Estimates for ideal, clean interfaces

Task: estimate the ML-predicted r2SCAN+rVV10 result for I41md TaP(101) on F-43m ScNiSb(110) (remark: this method failed a lab check: work of separation).
Answer: W_sep 2.79 J/m²